{"compound": "film of Cmce Ba₅Sb₄(100) on Fm-3m SrS(100)", "method": "ML-r2SCAN+rVV10", "remark": "this method failed a lab check", "work of interfacial separation [J/m²]": 0.48}
{"compound": "film of Pnnm Zr₂Se(110) on Fm-3m Li₂S(110)", "method": "ML-r2SCAN+rVV10", "remark": "this method failed a lab check", "work of interfacial separation [J/m²]": 1.20}
{"compound": "film of Pm-3m ZrRh₃(100) on R-3m PtCoO₂(01-12)", "method": "ML-r2SCAN+rVV10", "remark": "this method failed a lab check", "work of interfacial separation [J/m²]": 3.28}
{"compound": "film of Fd-3m ZnAl₂S₄(111) on R-3c IrF₃(10-14)", "method": "ML-r2SCAN+rVV10", "remark": "this method failed a lab check", "work of interfacial separation [J/m²]": 2.58}